According to ML-r²SCAN, a neutral vacancy on the oxygen sublattice (V_O) in In1 K5 O4 (Pmmn) (O-rich) has a formation energy of 3.7 eV.
According to ML-HSE06, a neutral O vacancy in Na6VTaO8 (P2) (O-rich) has a formation energy of 4.6 eV.
At the ML-r2SCAN+rVV10 level, a neutral Br vacancy in TeBr4 (C2/c) (Br-rich) shows a formation energy of 1.3 eV.
At the ML-r²SCAN level, a neutral vacancy on the oxygen sublattice (V_O) in As2 Mg1 O8 Zn2 (P2_1/c) (O-rich) shows a formation energy of 2.4 eV.